Estimated by a model fitted to DFT

Hf0.5Zr0.5O2 in hafnia's polar orthorhombic form, with Hf and Zr in alternate (001) planes, complex of Cu occupying one Hf site and the La-on-Zr substitution at nearest-neighbour separation / estimated HSE06 / binding energy of the 0 complex 1.37 eV
β-Si3N4, Mg_Si-Cr_i pair / ML-HSE06 (remark: shallow levels aren't counted) / ε(+2/+1) − E_V 0.62 eV
SiC [P63mc], Na_Si–V_Si complex in charge state -1, 4H / surrogate r2SCAN / kinetic barrier to long-range diffusion 4.59 eV
wurtzite ZnO [P63mc], first-neighbour pair formed by an interstitial F atom and Ga occupying one Zn site / estimated HSE06 (remark: shallow levels aren't counted) / transition level above valence band (+1/0) 0.03 eV
cuprite Cu2O, Sn on Cu's site next to Sr on Cu's site / estimated HSE06 (remark: shallow levels aren't counted) / +1/0 charge-state transition energy above the VBM 1.29 eV
InGaZnO4 [P2/m], S on the O sublattice with one Mg atom in place of a host Zn atom as its nearest neighbour, an ordered alloy / ML-HSE06 (remark: shallow levels aren't counted) / ε(+2/0) above the valence band maximum 1.12 eV
bixbyite Sc2O3, Fe replacing a Sc atom next to N replacing an O atom / ML-estimated HSE06 / reaction energy gain for Fe_Sc(-1) + N_O(-1) → Fe_Sc–N_O(-2) -0.02 eV
BN [F-43m], Hf_B-Mg_B complex / estimated HSE06 / charge-conserving binding energy for Hf_B(+1) + Mg_B(0) → Hf_B–Mg_B(+1) 0.72 eV
monoclinic ZrO2, first-neighbour pair formed by W on the Zr sublattice and an extra N atom between lattice sites / ML-HSE06 (remark: shallow levels aren't counted) / location of ε(+4/+3) above the valence band edge 1.46 eV
2H-WS2 [P63/mmc], complex of Be at a W site and a F atom at an interstitial site / surrogate HSE06 / reaction energy gain for Be_W(-2) + F_i(-1) → Be_W–F_i(-3) -0.7 eV
zinc-blende ZnSe [F-43m], nearest-neighbor pair of Te replacing a Se atom and B on the Zn site / surrogate HSE06 (remark: shallow levels aren't counted) / transition level below conduction band (+1/-1) 0.06 eV
diamond cubic Si [Fd-3m], Ag substituting for Si in the first coordination shell of one Mn atom in an interstitial position / ML-HSE06 / pair binding energy at total charge +1 1.4 eV
zinc-blende GaAs, Ba at a site normally held by Ga paired with the Cu-on-Ga substitution at nearest-neighbour distance / ML-predicted HSE06 / binding energy (positive if they attract) (Fermi level at the conduction band's bottom) -0.34 eV
hexagonal La2O3, substitutional Ta on the La site in the first coordination shell of the N_O substitutional defect / surrogate HSE06 / charge-conserving binding energy for N_O(+5) + Ta_La(+2) → N_O–Ta_La(+7) -0.17 eV
β-Ga2O3, Ga at an interstitial site and the Re_Ga substitutional defect side by side / ML-HSE06 / binding energy for E_F pinned at the conduction band's bottom 1.26 eV
α-SnO [P4/nmm], Sc at a site normally held by Sn and substitutional Si on the Sn site on neighbouring sites / surrogate HSE06 (remark: shallow levels aren't counted) / transition level below conduction band (+1/-1) 0.3 eV